Surrogate-model predictions

formula  symmetry  case  functional  remark  result
sapphire (Al2O3)  -  first-neighbour pair formed by Li occupying one Al site and the Ta_Al substitutional defect  ML-estimated HSE06  -  binding energy evaluated at the conduction band's bottom -1.23 eV
monoclinic HfO2  P21/c  complex of potassium substituting for hafnium and strontium on the hafnium site  ML-HSE06  shallow levels aren't counted  transition level above valence band (-1/-3) 1.74 eV
zinc-blende GaAs  F-43m  Sc_Ga-Ta_Ga complex  ML-predicted HSE06  -  binding energy evaluated at the conduction band's bottom 0.1 eV
diamond cubic Si  Fd-3m  1NN complex of a single Cl interstitial with one Na atom in an interstitial position  ML-HSE06  shallow levels aren't counted  thermodynamic charge transition level (+2/+1) from the valence band 0.7 eV